Properties predicted by machine learning for known or invented materials (not first-principles results):

Calculations on AgZnInSe$_3$ (I$\bar{4}$2d) with ML-r2SCAN meta-GGA yield a low-frequency dielectric constant of 10.9.

Calculations on Mg$_2$Sn$_2$As$_3$P (C2) with ML-r2SCAN meta-GGA yield a low-frequency dielectric constant of 11.8.

Calculations on KZnAs (P4/nmm) with ML-r2SCAN meta-GGA yield a low-frequency dielectric constant of 13.6.

Calculations on Ba$_2$ZnRhO$_6$ (Fm$\bar{3}$m) with ML-r2SCAN and HSE06 yield a low-frequency dielectric constant of 31.8.